Approximate values from a learned model for real and hypothetical materials (not simulated directly)

Calculations on In0.375Ga0.625P/In0.25Al0.0625Ga0.6875As on Al0.3125Ga0.6875P(001) with ML-HSE06 with spin–orbit coupling (remark: this method failed a lab check) yield a VBO (In0.375Ga0.625P relative to In0.25Al0.0625Ga0.6875As) of -0.61 eV.
Calculations on GaAs0.5Sb0.5/Al0.6875Ga0.3125As0.125P0.875 on InP(110) with ML-HSE06 with spin–orbit coupling (remark: this method failed a lab check) yield a VBO (GaAs0.5Sb0.5 relative to Al0.6875Ga0.3125As0.125P0.875) of 0.85 eV.